Neither calculated nor measured, every value below is a machine-learned model's estimate of what the named method would find. Some random noise has been added.

Evaluating the interface segregation energy (referenced to the dopant inside the semiconductor, negative if the best interface site attracts it) for interstitial Cr at the junction of ZrGe and SiGe(110) (remark: an idealized interface) with ML-r2SCAN meta-GGA gives -2.10 eV.
According to ML-r2SCAN meta-GGA, the best-site segregation energy (interface minus semiconductor interior) for the Nb interstitial sitting between the TiSi (FeB type) film and the SiGe(110) surface (remark: an idealized interface) equals -2.5 eV.
At the ML-r2SCAN meta-GGA level, the segregation energy for substitutional Se at the interface that SiGe(001) forms with WIr (remark: an idealized interface) is -2.1 eV.
Result for one Te atom in place of a host Si atom at the junction of TiGa3 and Si(001) (remark: an idealized interface), ML-r2SCAN meta-GGA level, solute segregation energy (energy with the dopant at its preferred interface site less that with it in the semiconductor): -1.3 eV.
In the ML-r2SCAN meta-GGA description of the S-on-Ge substitution sitting between the Sr5Ge3 film and the Ge(110) surface (remark: an idealized interface), the interface segregation energy is -4.94 eV.
In the ML-r2SCAN meta-GGA description of the Zr_i defect in the interfacial region of V3Ge/Si(110) (remark: an idealized interface), the segregation energy (negative when the best interface site is more stable than a site inside the semiconductor) is about -2.74 eV.
